Task: estimate the ML-r2SCAN result for CaY8Sn3Pd4 [Imm2].
Answer: ΔEf with SOC -0.78 eV/atom

Task: estimate the ML-r2SCAN result for V5Bi [Cmmm].
Answer: Pugh's ratio B/G 1.97

Task: estimate the ML-r²SCAN with HSE06 band edges result for Fe_Zn in cubic zinc telluride (growth conditions giving the lowest defect formation energy) (remark: further charges may be stable).
Answer: formation energy at the VBM for charge state -1 1.97 eV

Q: What does ML-r²SCAN+U give for ZnMn₃O₇ [R-3]?
A: The highest LO phonon frequency at Γ is 713 cm^-1.